| Formula | Space group | Theory | Result |
|---|---|---|---|
| BaZnPF | P4/nmm | ML-r²SCAN | clamped-ion permittivity ε_∞ computed with the r2SCAN functional 6.44 |
| CdZnAsI | Pna2_1 | ML-HSE06 | electronic contribution to the dielectric constant 6.45 |
| HfPO3N | P4_1 | ML-r²SCAN | electronic contribution to the dielectric constant 4.36 |
| DyHfP2Cl | P3m1 | ML-r²SCAN | clamped-ion permittivity ε_∞ computed with the r2SCAN functional 9.9 |
| AgTeO4 | C2/c | ML-HSE06 | electronic contribution to the dielectric constant 4.86 |
| BiMoO4F | C2/m | ML-HSE06 | electronic contribution to the dielectric constant 3.45 |
| BaY2O4 | Fd-3m | ML-HSE06 | electronic contribution to the dielectric constant 3.44 |
| Ra8SrU4Pb3O24 | P-1 | ML-HSE06 | electronic contribution to the dielectric constant 4.22 |
| yttrium scandium iridium oxide (YScIrO6) | P-31c | ML-r2SCAN and HSE06 | electronic contribution to the dielectric constant 5.68 |
| Li2ZnGeS4 | Pc | ML-HSE06 | electronic contribution to the dielectric constant 4.41 |
| cesium scandium sulfide (CsScS2) | Fd-3m | ML-r²SCAN | electronic contribution to the dielectric constant 5.45 |
| Sr3Mn3CuAgS7 | P-1 | ML-HSE06 | electronic contribution to the dielectric constant 5.65 |
| CoSb2O6 | P42/mnm | ML-HSE06, on the structure from r2SCAN+U | electronic contribution to the dielectric constant 4.10 |
| InGeSiAs | Pmc2_1 | ML-r²SCAN | clamped-ion permittivity ε_∞ computed with the r2SCAN functional 13.3 |
| gallium(III) telluride | P2/m | ML-r2SCAN and r2SCAN+rVV10 | electronic contribution to the dielectric constant 8.6 |
| Mg3Ta4O12F2 | R-3m | ML-PBEsol+U | electronic contribution to the dielectric constant 4.28 |
| V7AsO20 | P4/n | ML-r²SCAN | electronic contribution to the dielectric constant 6.29 |
| BaYSe2F | P4/mmm | ML-r2SCAN and r2SCAN+rVV10 | electronic contribution to the dielectric constant 5.11 |
| bismuth zirconium indium nitride (BiZr2InN4) | Pmn2_1 | ML-r²SCAN | clamped-ion permittivity ε_∞ computed with the r2SCAN functional 10.4 |
| ordered Ba0.25Sr0.75NaGaBr6 | Pm | ML-HSE06 | electronic contribution to the dielectric constant 3.06 |
| ordered Mg0.25Cd0.75Se | P-43m | ML-HSE06 | electronic contribution to the dielectric constant 5.49 |
| CdZrV2O8 | P-3m1 | ML-r²SCAN | electronic contribution to the dielectric constant 3.96 |
| ordered YAl0.5Ga0.5Se3 | P4/nbm | ML-r²SCAN | clamped-ion permittivity ε_∞ computed with the r2SCAN functional 7.06 |
| In2Si2Se9 | Pnna | ML-r2SCAN and r2SCAN+rVV10 | electronic contribution to the dielectric constant 6.84 |